Estimated by a model fitted to DFT

1. ZB GaAs, P–Cu defect pair (P_As–Cu_Ga): surrogate DFT-HSE06 complex binding energy for neutral defects (positive = bound) 0.19 eV